Machine-learning estimates, not calculations

an orthorhombic FeSe2(101)/orthorhombic Rb2PtS2(011) junction was studied in ML-estimated r²SCAN+rVV10, where its work of interfacial separation equals 0.43 J/m².
a wolframite-type InNbO4(010)/cubic C(100) junction was studied in ML-estimated r²SCAN+rVV10, where its work of interfacial separation equals 2.44 J/m².
a hexagonal Nb3Te4(10-10)/tetragonal Hf5Te4(100) junction was studied in ML-estimated r²SCAN+rVV10, where its work of interfacial separation equals 1.53 J/m².
a cubic YB12(111)/hexagonal Hf(0001) junction was studied in ML-estimated r²SCAN+rVV10, where its work of interfacial separation equals 7.88 J/m².
Within ML-estimated r²SCAN+rVV10, a cubic Laves phase MgCu2(111)/hexagonal Ho(10-11) junction is found to have a work of interfacial separation of 3.1 J/m².
an orthorhombic IrGe(001)/B2 TbZn(100) junction was studied in ML-estimated r²SCAN+rVV10, where its work of interfacial separation equals 3.74 J/m².
a face-centered cubic Pt(100)/B2 PrCd(111) junction was studied in ML-estimated r²SCAN+rVV10, where its work of interfacial separation equals 4.31 J/m².
Within ML-estimated r²SCAN+rVV10, a hexagonal Ru(10-10)/trigonal PtSe2(0001) junction is found to have a work of interfacial separation of 1.88 J/m².